- Zr(0001) contact on BiNbO4(100): ML-r2SCAN+rVV10 with HSE06 band edges (remark: this method failed a lab check) electron barrier 0.64 eV
- V2AlC(0001) contact on Rh2S3(100): ML-r2SCAN+rVV10 with HSE06 band edges (remark: this method failed a lab check) electron barrier 0.42 eV
- Na3PbF7 (Cm): ML-r2SCAN hole mass 10.3 m_e
- amorphous SiO2/HfO2 with an oxide layer of 50% Ra and 50% Zr: ML-r2SCAN (remark: a learned potential made the glass; this method failed a lab check; the HfO2 is largely crystalline) threshold shift -0.739 V
- ordered AuGe0.5Si0.5 (Pmc21): ML-r2SCAN plasma frequency 4.95 eV
- AuO4P (C2/c), oxygen self-interstitial: ML-HSE06 (remark: further charges may be stable) transition level above valence band (+1/0) 0.70 eV
- Au4Mg3Na3Sn2 (R-3m): ML-r2SCAN estimated band gap 0.00 eV
- β-Al1.25In0.25Ga0.5O3/β-AlIn0.25Ga0.75O3 on β-Al1.5In0.25Ga0.25O3(001): an ML model of a dielectric-dependent hybrid + SOC (remark: this method failed a lab check) electron barrier from the first layer into the second -0.13 eV
- HoAs(100) contact on hexagonal MoS2(0001): ML-r2SCAN+rVV10 with HSE06 band edges (remark: this method failed a lab check; 4f levels left out) electron barrier 0.25 eV
- Sr3Pt4Zn2 (C2/m): ML-r2SCAN plasma frequency 3.70 eV
- Cl6Fr2Pb (Fm-3m): ML-r2SCAN+rVV10 mean lattice thermal conductivity with one isotope of each element at 300 K by the Boltzmann equation in r2SCAN 0.61 W/(m K)
- (10-1) AgO6P2V surface (P2/c), from the bulk band edges: ML-r2SCAN+rVV10 ionization potential 5.35 eV
- Cd2SiTe10Zn6 (I-42m): ML-HSEsol estimated band gap 1.80 eV
- crystalline OsNbC2 on amorphous HfO2: ML-r2SCAN (remark: a learned potential made the glass) unrelaxed work of separation 1.58 J/m²
- Be3Ir4 (I4/mmm): ML-LDA estimated band gap 0.00 eV
- GeO4Sr2 (P-3m1): ML-r2SCAN (remark: without LO-TO splitting) highest zone-center phonon frequency 817 cm⁻¹
- K3O7Si2Yb (P63/mcm): ML-r2SCAN hole mass 7.7 m_e
- SrTl(100) covered by hexagonal MoS2(0001): ML-r2SCAN+rVV10 (remark: this method failed a lab check) work of separation 1.03 J/m²
- ordered SrMg0.5Zn0.5O2 (Pmc21), at 300 kelvin: ML-r2SCAN isotopically pure lattice thermal conductivity 4.7 W/(m K)
- Ga11NO15 (P1), vacancy on the gallium sublattice: ML-HSE06 (remark: further charges may be stable) transition level above valence band (+1/0) 1.14 eV
- MgN17Na15SnV6 (C2/m), temperature: 300: ML-r2SCAN mean lattice thermal conductivity with one isotope of each element at 300 K by the Boltzmann equation in r2SCAN 2.42 W/(m K)
- Nb3O8Sr (Amm2): ML-r2SCAN formation energy -2.99 eV per atom
- (100) AuY2Zn surface (P4/mmm): ML-BEEF-vdW, on RPBE's structures adsorption energy of H by BEEF-vdW -0.65 eV
- Ge3Al (P-4m2), at 300 K: ML-r2SCAN isotopically pure lattice thermal conductivity 37 W/(m K)
- TaPd3/H-terminated diamond(111): ML-r2SCAN with HSE06 band edges (remark: this method failed a lab check) electron barrier 4.65 eV
- (201) Ir2MgY2 surface (P4/mbm): ML-r2SCAN surface energy 1.28 J/m²
- 1L-BiOI contacted by Sn(101): ML-r2SCAN+rVV10 unrelaxed work of separation 0.27 J/m²
- β-Al0.75Ga1.25O3/β-Al0.75In0.5Ga0.75O3 on β-Al0.75Ga1.25O3(−201): an ML model of a dielectric-dependent hybrid + SOC (remark: this method failed a lab check) hole barrier from the first layer into the second -0.49 eV
- H14C5S5O3 (P21): ML-HSE06 estimated band gap 3.86 eV
- MgO7Pb2W (P-4m2): ML-r2SCAN formation energy -1.87 eV per atom
- Cu2Sb3 (I4132): ML-r2SCAN shear modulus 21.6 GPa
- cubic perovskite CsF3Mg: ML-r2SCAN+rVV10 bulk modulus 74 GPa